Output of a DFT surrogate for materials that may not exist (not simulated directly)

Compound	Functional	Remark	Work of separation W_sep [J/m2]
film of V(110) on Ca-terminated CaTiO3(010)	ML-r2SCAN+rVV10	this method failed a lab check	1.8
W(110) on GeO2(110) (rutile structure)	ML-r2SCAN+rVV10	this method failed a lab check	2.0
film of Ce(001) on Mo-terminated MoC(0001)	ML-r2SCAN+rVV10	this method failed a lab check	3.3
film of Ir(111) on ZrSi(210)	ML-r2SCAN+rVV10	this method failed a lab check	4.5
film of V(110) on VB(111)	ML-r2SCAN+rVV10	this method failed a lab check	5.6
film of TiN(001) on BaF2(110)	ML-r2SCAN+rVV10	this method failed a lab check	0.6
film of Pd(001) on MoSi2(001)	ML-r2SCAN+rVV10	this method failed a lab check	4.7
film of Ir(001) on LaB6(111)	ML-r2SCAN+rVV10	this method failed a lab check	3.8
film of Cu(111) on Si-terminated Mo5Si3(110)	ML-r2SCAN+rVV10	this method failed a lab check	3.1
film of Ir(111) on Ta-terminated Ta2N(10−11)	ML-r2SCAN+rVV10	this method failed a lab check	5.8
film of Sc(0001) on SrO(110)	ML-r2SCAN+rVV10	this method failed a lab check	1.9
film of Re(0001) on SnO2(101)	ML-r2SCAN+rVV10	this method failed a lab check	2.7
film of Ag(001) on BeAl2O4(101)	ML-r2SCAN+rVV10	this method failed a lab check	0.9
film of Co(0001) on YTaO4(010)	ML-r2SCAN+rVV10	this method failed a lab check	0.8
Rh(111) on LaGaO3(010) (orthorhombic perovskite structure)	ML-r2SCAN+rVV10	this method failed a lab check	2.2
film of Be(0001) on ZrN(110)	ML-r2SCAN+rVV10	this method failed a lab check	3.0
RuAl(110) on Nb2O5(111) (B-type pentoxide structure)	ML-r2SCAN+rVV10	this method failed a lab check	1.4
film of Ag(001) on RhSi(001)	ML-r2SCAN+rVV10	this method failed a lab check	2.1
film of Cd(0001) on O-terminated PtCoO2(0001)	ML-r2SCAN+rVV10	this method failed a lab check	2.2
film of In(101) on LaInO3(010)	ML-r2SCAN+rVV10	this method failed a lab check	1.9
film of Pd(111) on K-terminated KMgF3(001)	ML-r2SCAN+rVV10	this method failed a lab check	0.4
film of Hf(0001) on IrO2(101)	ML-r2SCAN+rVV10	this method failed a lab check	6.1
Co(0001) on VC(110) (rock salt structure)	ML-r2SCAN+rVV10	this method failed a lab check	4.7
film of Al3Sc(111) on Mo2N(100)	ML-r2SCAN+rVV10	this method failed a lab check	3.0
CoAl(110) on LaScO3(010) (orthorhombic perovskite structure)	ML-r2SCAN+rVV10	this method failed a lab check	1.4
Ba(110) on WB(110) (α-MoB structure)	ML-r2SCAN+rVV10	this method failed a lab check	2.0
Fe(110) on Zr-ended ZrB2(0001) (aluminium diboride structure)	ML-r2SCAN+rVV10	this method failed a lab check	4.6
film of K(110) on β-gallia-structured Al2O3(100)	ML-r2SCAN+rVV10	this method failed a lab check	0.2
In(101) on TiSi2(010) (C54 structure)	ML-r2SCAN+rVV10	this method failed a lab check	1.6
film of Ru(0001) on ThO2(111)	ML-r2SCAN+rVV10	this method failed a lab check	1.4
film of K(110) on Hf-terminated HfB2(0001)	ML-r2SCAN+rVV10	this method failed a lab check	1.1